# Neural-network predictions for known or invented materials

| compound | space group | functional | remark | estimated E$_g$ [eV] |
|---|---|---|---|---|
| ZnSi$_2$Te$_3$ | R3m | ML-optB86b-vdW | - | 0.2 |
| V$_3$MnFe$_8$Ga$_4$ | Pm-3m | ML-DFT-r2SCAN | - | 0.0 |
| CaCu$_5$In$_7$ | Imm2 | ML-DFT-r2SCAN | - | 0.0 |
| RaNiS$_2$ | P-1 | ML-r2SCAN+U | - | 0.7 |
| VRuRh$_5$Ir | Immm | ML-DFT-r2SCAN | - | 0.0 |
| Ag$_2$H$_6$PdAu | C2 | ML-DFT-r2SCAN | - | 0.0 |
| Ba2Zn4Ir3Si | P4mm | ML-DFT-r2SCAN | - | 0.0 |
| HfNb$_2$Te$_9$ | P2$_1$/m | ML-DFT-r2SCAN | - | 0.0 |
| Rb$_2$Al$_2$Sb$_2$O$_7$ | P-3m1 | ML-r2SCAN+rVV10 | - | 3.9 |
| Zr$_4$ZnC$_2$Bi | P-6m2 | ML-DFT-r2SCAN | - | 0.0 |
| Hf$_3$SnC | Cmcm | ML-DFT-r2SCAN | - | 0.0 |
| Tl$_2$SrAs$_2$O$_7$ | R-3m | ML-DFT-r2SCAN | - | 4.1 |
| ZrPt$_6$Zn | P4/mmm | ML-DFT-r2SCAN | - | 0.0 |
| C12H20O5 | C2 | ML-r2SCAN+rVV10 | - | 5.2 |
| La$_2$RuMg$_4$B$_4$ | Fmmm | ML-DFT-r2SCAN | - | 0.0 |
| Tm$_4$Ni$_3$V | P-43m | ML-DFT-r2SCAN | 4f levels left out | 0.0 |
| IrV$_4$Ga | F-43m | ML-DFT-r2SCAN | - | 0.0 |
| KB$_4$C$_2$N$_3$ | Amm2 | ML-DFT-r2SCAN | - | 1.8 |
| ZrPdCuAl | Ibam | ML-DFT-r2SCAN | - | 0.0 |
| Ca$_2$Ga | I4/mcm | ML-DFT-r2SCAN | - | 0.0 |
| Zr$_4$Ni$_2$C | Fd-3m | ML-DFT-r2SCAN | - | 0.0 |
| Zr$_6$MoAg | I4/mmm | ML-DFT-r2SCAN | - | 0.0 |
| AgTe2I | Pmma | ML-r2SCAN+rVV10 | - | 0.0 |
| LiMnNiSi | F-43m | ML-DFT-r2SCAN | - | 0.0 |
| Zn$_2$Ce$_5$Se$_4$ | P6$_3$/mmc | ML-DFT-r2SCAN | - | 0.0 |
| Y$_2$Ir$_2$In | Immm | ML-DFT-r2SCAN | - | 0.0 |
| CaNi$_3$Sn | Imma | ML-r2SCAN+rVV10 | - | 0.0 |
| MgZrTi2N4 | P4/mmm | ML-DFT-r2SCAN | - | 0.0 |
| ScIrGa$_2$ | Cmcm | ML-DFT-r2SCAN | - | 0.0 |
| CsNaTiSe$_3$ | Cmcm | ML-r2SCAN+rVV10 | - | 1.2 |
| YMgCu$_2$ | Fm-3m | ML-DFT-r2SCAN | - | 0.0 |
| ordered Al$_{2.5}$In$_{0.5}$Ni$_2$ | P4/m | ML-DFT-r2SCAN | - | 0.0 |